Estimates, from a fitted model

For each compound: ML-estimated hardness [GPa]; ML-estimated mean atomic volume [Å³ per atom]; ML-estimated bulk modulus [gigapascals]
Rh3Sb4.87Te2.13 5.5 23 104
Tb0.97Yb0.03Fe6Ge6 8.3 14.1 148
Hf0.58Zr0.42B2 [P6/mmm] 19.4 10.0 247
EuLuAgSe3 1.72 25 52
Rh3Au [Pnma] 1.52 14.5 232
CaCoAg 3.27 19.9 68
BiCuS4Ge 1.97 22 40.1
NPt 9.3 11.7 228
Cu0.91Pd1.09 2.37 13.4 166
Pt2.25Fe0.75Si 5.3 14.1 229
LuMgNi4 6.3 14.0 137
Zr0.38Ti1.62O4 [Pbcn, orthorhombic] 9.6 10.6 182
CrGePd 3.38 14.8 121
PbS2 (lead disulfide) 1.59 24 56
Ti1.0152Al0.0648W0.9Cr4.02 [Fd-3m, cubic] 9.5 13.4 227
V2.5Ru0.5Si 12.3 13.1 211
CrMnFeIrSi 8.5 12.6 192
Tb3Rh5O12 13.5 11.8 191
TaC0.837V0.093 19.5 11.9 305
ordered SrAs0.5P0.5 3.14 30 45.4
YbBe2Sb2 4.69 21 59
K0.4Na0.6C8 [Fddd, orthorhombic] 12.3 11.3 93
La2ScFe2IO7 5.7 14.7 109
Ti0.16W0.84C 28.9 10.4 381